Estimates for ideal, clean interfaces

According to ML-estimated r2SCAN+rVV10, the Ir (110)/Bi (0001) interface has a W_sep of 2.67 J m⁻².
At the ML-estimated r2SCAN+rVV10 level, the BaAg5 (11-21)/AlGaN2 (100) [wurtzite (11-20)] interface (remark: this method failed a lab check: work of separation) shows a W_sep of 1.3 J m⁻².
At the ML-estimated r2SCAN+rVV10 level, the 1T'-MoTe2 (001)/LaMg2 (111) interface shows a W_sep of 1.47 J m⁻².
According to ML-estimated r2SCAN+rVV10, the bcc W (100)/AlGaAs2 (100) [zincblende (110)] interface (remark: this method failed a lab check: work of separation) has a W_sep of 3.46 J m⁻².
At the ML-estimated r2SCAN+rVV10 level, a film of La (111) on B-terminated TiB2 (0001) (remark: this method has passed no lab check, and failed one on pairs that react) shows a W_sep of 4.52 J m⁻².
According to ML-estimated r2SCAN+rVV10, P63/mmc Ti2AlN(0001) on Fm-3m Rh(100) has a W_sep of 6.5 J m⁻².
At the ML-estimated r2SCAN+rVV10 level, the Hf (0001)/Au (110) interface shows a W_sep of 4.12 J m⁻².
At the ML-estimated r2SCAN+rVV10 level, the PtTe2 (0001)/Sn (110) interface shows a W_sep of 0.63 J m⁻².
At the ML-estimated r2SCAN+rVV10 level, Cmcm ZrSi(010) on P63/mmc Zr(10-10) shows a W_sep of 3.55 J m⁻².
According to ML-estimated r2SCAN+rVV10, P21/c Ba2TiO4(010) on 4H SiC(0001)A has a W_sep of 1.69 J m⁻².
According to ML-estimated r2SCAN+rVV10, the VH2 (110)/LaPd3 (100) interface has a W_sep of 2.96 J m⁻².
At the ML-estimated r2SCAN+rVV10 level, the WSi2 (001)/InSb (100) interface (remark: this method failed a lab check: work of separation) shows a W_sep of 1.42 J m⁻².
At the ML-estimated r2SCAN+rVV10 level, the Ba2ZrS4 (001)/InN (0001)B interface shows a W_sep of 1.28 J m⁻².
According to ML-estimated r2SCAN+rVV10, the Cu (111)/BeO (10-10) interface (remark: this method failed a lab check: work of separation) has a W_sep of 0.84 J m⁻².
At the ML-estimated r2SCAN+rVV10 level, a film of Ru (0001) on OsO2 (101) (remark: this method has passed no lab check, and failed one on pairs that react) shows a W_sep of 3.32 J m⁻².
According to ML-estimated r2SCAN+rVV10, a film of CuPd (110) on HfSiO4 (100) (remark: this method failed a lab check: a work of adhesion's change between two substrates) has a W_sep of 1.02 J m⁻².
At the ML-estimated r2SCAN+rVV10 level, P6/mmm SrAg5(0001) on Fm-3m NiSi2(111) shows a W_sep of 2.02 J m⁻².
According to ML-estimated r2SCAN+rVV10, the MoC (10-10)/Ag (100) interface has a W_sep of 2.67 J m⁻².
According to ML-estimated r2SCAN+rVV10, the PdCoO2 (0001)/Pd2Si (0001) interface has a W_sep of 4.24 J m⁻².
According to ML-estimated r2SCAN+rVV10, the Co2MnGa (110)/LaPd3 (100) interface has a W_sep of 3.64 J m⁻².
According to ML-estimated r2SCAN+rVV10, a film of CuAu (101) on LaGaO3 (100) (remark: this method failed a lab check: a work of adhesion's change between two substrates) has a W_sep of 1.01 J m⁻².
According to ML-estimated r2SCAN+rVV10, the Cu3Sn (100)/Pd (100) interface has a W_sep of 3.42 J m⁻².
According to ML-estimated r2SCAN+rVV10, a film of Ce (001) on LiNbO3 (11−20) (remark: this method failed a lab check: a work of adhesion's change between two substrates) has a W_sep of 2.12 J m⁻².
According to ML-estimated r2SCAN+rVV10, the ZrSi (001)/fcc Co (111) interface has a W_sep of 3.55 J m⁻².
At the ML-estimated r2SCAN+rVV10 level, C2/c Pd5B2(100) on Pm-3m HoRh(110) shows a W_sep of 3.16 J m⁻².
According to ML-estimated r2SCAN+rVV10, the KBrO3 (11-20)/tetragonal HfO2 (101) interface has a W_sep of 0.59 J m⁻².
At the ML-estimated r2SCAN+rVV10 level, Fm-3m Fe3Al(100) on P-3m1 TiS2(0001) (remark: this method failed a lab check: work of separation) shows a W_sep of 2.46 J m⁻².
According to ML-estimated r2SCAN+rVV10, Pm-3m ZrRh3(111) on P4/mmm NbIr(101) has a W_sep of 5.29 J m⁻².
According to ML-estimated r2SCAN+rVV10, the monoclinic Al2O3 (100)/Cu2CdSnS4 (001) interface has a W_sep of 0.4 J m⁻².
According to ML-estimated r2SCAN+rVV10, the BaZnF4 (010)/MgGeAs2 (110) interface has a W_sep of 0.67 J m⁻².
At the ML-estimated r2SCAN+rVV10 level, a film of Re (0001) on rutile-structured GeO2 (100) (remark: this method failed a lab check: a work of adhesion's change between two substrates) shows a W_sep of 1.71 J m⁻².
At the ML-estimated r2SCAN+rVV10 level, the Ti2C (100)/Cu2CdSiTe4 (001) interface (remark: this method failed a lab check: work of separation) shows a W_sep of 1.77 J m⁻².